Calculated results with some random noise added

{"formula": "HfO2", "sg": "P2_1/c, #14", "case": "Ni_i migration, monoclinic, q=0", "xc": "approximate DFT-r2SCAN", "migration barrier (within the (1 0 0) plane) [eV]": 1.56}
{"formula": "C", "sg": "Fd-3m", "case": "Sn migration by the vacancy mechanism, diamond-cubic, on C's site, paired with a vacancy of C, charge -2", "xc": "approximate DFT-HSE06", "remark": "r2SCAN's barrier changed by -0.90 eV from the smaller supercell to the larger, so it may not be converged in the cell's size", "migration barrier (in all three dimensions) [eV]": 9.84}
{"formula": "Y2O3", "sg": "Ia-3", "case": "Zn migration by the interstitial mechanism, bixbyite, charge +2", "xc": "approximate DFT-HSE06", "migration barrier (in all three dimensions) [eV]": 0.15}
{"formula": "ZnTe", "sg": "F-43m, #216", "case": "Mn_i migration, zinc-blende, q=+1, unpaired electrons: 4", "xc": "approximate DFT-r2SCAN", "migration barrier (in all three dimensions) [eV]": 0.62}
{"formula": "HfSiO4", "sg": "I4_1/amd, #141", "case": "H_i migration, zircon-type, q=-1", "xc": "approximate DFT-r2SCAN", "migration barrier (in all three dimensions) [eV]": 0.1}
{"formula": "SiGe", "sg": "F-43m, #216", "case": "H_i migration, ordered zinc-blende, q=-1", "xc": "approximate DFT-r2SCAN", "migration barrier (in all three dimensions) [eV]": 0.63}
{"formula": "ZnSe", "sg": "F-43m, #216", "case": "Hf_i migration, zinc-blende, q=+2", "xc": "approximate DFT-r2SCAN", "migration barrier (in all three dimensions) [eV]": 0.56}